Estimates, from a fitted model

# ML-estimated band gap [eV]; ML-estimated enthalpy of formation from the elements [eV/atom]; ML-estimated static dielectric constant
Nd₂GaCoO₆, 2.09, -2.82, 19.4
CsRb(SnSe4)2, 1.88, -0.64, 10.8
PrTlTe₂, 0.94, -1.20, 22.6
Sr₂H₃F, 3.39, -1.49, 9.4
La2NiTiSe6, 0.15, -1.54, 28.2
FeV₀.₉₈P₀.₀₂O₄, 1.78, -2.08, 15.5
Nd₃NiGa₀.₂Al₀.₈S₇, 1.78, -1.84, 15.8
SnSe₀.₉₈S₀.₀₂, 0.88, -0.45, 34.1